Compound; Space group; Case; Theory; Migration barrier [eV]
Sr4Bi2O; #139; Sr vacancy migration, ion charge: 2, path: the easiest; ML-r²SCAN+rVV10 on a learned potential's paths; 0.9
Li3TaO4; I-43m; Li migration by the vacancy mechanism, charge: 1, path: the easiest; ML-HSE06 on a learned potential's paths; 0.5
SrCaSc2O5; #19; Sr vacancy migration, ion charge: 2, path: the easiest; ML-r²SCAN on a learned potential's paths; 1.8
AuCr4S8; F-43m; Au migration by the vacancy mechanism, path: the easiest; ML-r²SCAN+rVV10 on a learned potential's paths; 1.1
NaEr(SO4)2; #11; O vacancy migration, ion charge: -2, path: the easiest; ML-HSE06 on a learned potential's paths; 0.6
Nd2MgSiO6; #14; Nd vacancy migration, ion charge: 1, path: the easiest; ML-r²SCAN on a learned potential's paths; 3.8
SrZn7Se8; #216; Zn_i diffusion, ion charge: 2, path: the easiest; ML-HSE06 on a learned potential's paths; 0.6
BaZrO3; P4mm; Ba migration by the vacancy mechanism, charge: 2, path: the easiest; ML-r²SCAN on a learned potential's paths; 4.1
Sr3ScGe3PO9; P21/m; Sc migration by the interstitial mechanism, charge: 2, path: the easiest; ML-r²SCAN on a learned potential's paths; 1.3
Sr2Al3Si; #69; Al_i diffusion, path: the easiest; ML-r²SCAN on a learned potential's paths; 0.7
ZrRhIrGa; #119; Ir vacancy migration, path: the easiest; ML-r²SCAN on a learned potential's paths; 2.6
ScVGaO5; #12; Sc vacancy migration, ion charge: 2, path: the easiest; ML-r²SCAN+U on a learned potential's paths; 1.9
ZnBe3O4; #160; O_i diffusion, path: the easiest; ML-r²SCAN on a learned potential's paths; 0.7
CaGaSbS; #160; S_i diffusion, path: the easiest; ML-r²SCAN+rVV10 on a learned potential's paths; 0.5
TiFe15P64; #5; Fe vacancy migration, ion charge: 3, path: the easiest; ML-r²SCAN on a learned potential's paths; 3.5
Ta4MnC5; #166; C vacancy migration, path: the easiest; ML-r²SCAN on a learned potential's paths; 3.0
BiCrF5; #15; F_i diffusion, ion charge: -1, path: the easiest; ML-r²SCAN+U on a learned potential's paths; 0.4
ScVO4; #13; O vacancy migration, ion charge: -2, path: the easiest; ML-HSE06 on a learned potential's paths; 0.6
Y2Se3; #166; Se vacancy migration, ion charge: -2, path: the easiest; ML-r²SCAN+rVV10 on a learned potential's paths; 1.4
Sn2NbO4; #84; Sn vacancy migration, ion charge: 2, path: the easiest; ML-r²SCAN on a learned potential's paths; 0.8
Ra2FeTaO6; #225; Fe vacancy migration, ion charge: 1, path: the easiest; ML-HSE06 on a learned potential's paths; 2.4
AlInO3; #62; O vacancy migration, ion charge: -2, path: the easiest; ML-r²SCAN on a learned potential's paths; 1.0
BaGeO3; #221; Ba_i diffusion, ion charge: 2, path: the easiest; ML-r²SCAN on a learned potential's paths; 0.6
Cs2Ru(CO)Br5·2H2O; #14; Cs vacancy migration, ion charge: 1, path: the easiest; ML-HSE06 on a learned potential's paths; 0.4
CaSe; #186; Ca_i diffusion, ion charge: 2, path: the easiest; ML-r²SCAN on a learned potential's paths; 0.7
MgScAlS4; #74; Sc_i diffusion, ion charge: 2, path: the easiest; ML-HSE06 on a learned potential's paths; 1.1
NaPb2IO6; Fm-3m; Pb migration by the vacancy mechanism, charge: 3, path: the easiest; ML-r²SCAN on a learned potential's paths; 2.3
NiS; F-43m; Ni migration by the interstitial mechanism, charge: 2, path: the easiest; ML-HSE06 on a learned potential's paths; 0.5
Ce4NpS10; #87; Ce_i diffusion, ion charge: 1, path: the easiest; ML-HSE06 on a learned potential's paths; 1.3
Tc17Fe12; #217; Tc vacancy migration, path: the easiest; ML-r²SCAN on a learned potential's paths; 1.6
CrCo2Ir; #40; Co vacancy migration, path: the easiest; ML-r²SCAN on a learned potential's paths; 1.4
CuBSe2; #122; Cu_i diffusion, ion charge: 1, path: the easiest; ML-r²SCAN on a learned potential's paths; 0.0